Estimates, from a fitted model

ML-estimated thermal expansion coefficient [AgCo(MoO₄)₂] = 7.6 10⁻⁶ K⁻¹
Room-temperature ML-estimated linear expansion coefficient of Ti₀.₂Hf₀.₈ZrF₆.₅: 0.9 10⁻⁶/K
% K₀.₁Li₁.₉Si₂O₅: ML-estimated linear thermal expansion coefficient = 12 10⁻⁶/K
PdSnTm sample notes — ML-estimated thermal expansion coefficient should be 15.7 10⁻⁶ K⁻¹.